Machine-learning estimates, not calculations

| crystal | case | functional | diffusion barrier [eV] |
|---|---|---|---|
| Al2O3 | Co interstitial in charge state +2, corundum | estimated r2SCAN | 3.21 |